Estimated by a model fitted to DFT

crystal & theory & remark & work of separation [J/m²] \\
\hline
WC-type MoP (10-11) covered by orthorhombic Y3Ge4 (001) & estimated r²SCAN+rVV10 & - & 2.5 \\
orthorhombic Cu3Ge (001) covered by cubic Ir (110) & estimated r²SCAN+rVV10 & - & 4.1 \\
P42/mnm RuO2(101) on Pm-3m MgAu(110) & estimated r²SCAN+rVV10 & - & 2.26 \\
Pm-3m Po(100) on Pm-3m NbIr3(100) & estimated r²SCAN+rVV10 & - & 2.63 \\
Pm-3m NbO(110) on I41/amd ScPO4(100) & estimated r²SCAN+rVV10 & this method failed a lab check: work of separation & 1.4 \\
fcc Pd (100) covered by tetragonal SrNb4O6 (001) & estimated r²SCAN+rVV10 & - & 1.9 \\
CaO (110) covered by Sn (100) & estimated r²SCAN+rVV10 & this method failed a lab check: a work of adhesion's change between two substrates & 1.13 \\
orthorhombic BaCl2 (001) covered by hexagonal LaBr3 (10-10) & estimated r²SCAN+rVV10 & - & 0.36 \\